Machine-learning estimates, not calculations

According to ML-r²SCAN+rVV10, Li2CeP2(10-11) [P-3m1] covered by La2Zr2O7(110) [Fd-3m] has a W_sep of 0.79 J/m^2.
According to ML-r²SCAN+rVV10, La(001)/Al-terminated Ti2AlN(0001) (remark: this method has passed no lab check, and failed one on pairs that react) has a W_sep of 2.11 J/m^2.
At the ML-r²SCAN+rVV10 level, KAuO2(011) [Pmmm] covered by SnTe(100) [Fm-3m] shows a W_sep of 0.45 J/m^2.
According to ML-r²SCAN+rVV10, LaRh(010) [Cmcm] covered by Yb(100) [Fm-3m] has a W_sep of 1.39 J/m^2.
According to ML-r²SCAN+rVV10, Fm-3m Rh(111) on Pm-3m MgAu(110) has a W_sep of 3.15 J/m^2.
According to ML-r²SCAN+rVV10, Ba2ZrO4(001) [I4/mmm] covered by TiB2(10-12) [P6/mmm] (remark: this method failed a lab check: work of separation) has a W_sep of 1.31 J/m^2.
According to ML-r²SCAN+rVV10, R-3 ZnPtF6(12-32) on Fm-3m Na2Se(111) has a W_sep of 0.87 J/m^2.
At the ML-r²SCAN+rVV10 level, KBrO3(11-20) [R3m] covered by Al(100) [Fm-3m] (remark: this method failed a lab check: work of separation) shows a W_sep of 3.69 J/m^2.
According to ML-r²SCAN+rVV10, Cu2ZnSiTe4(103) [I-42m] covered by SnF3(111) [Fm-3m] has a W_sep of 0.44 J/m^2.
At the ML-r²SCAN+rVV10 level, BN(111)B [F-43m] covered by PdCoO2(0001) [R-3m] (remark: this method failed a lab check: work of separation) shows a W_sep of 4.98 J/m^2.
According to ML-r²SCAN+rVV10, GeSb2Te4(0001) [R-3m] covered by ZrSe3(001) [P21/m] has a W_sep of 0.31 J/m^2.
According to ML-r²SCAN+rVV10, Rb2S5(001) [P212121] covered by Ti9Se2(010) [Pbam] (remark: this method failed a lab check: work of separation) has a W_sep of 3.09 J/m^2.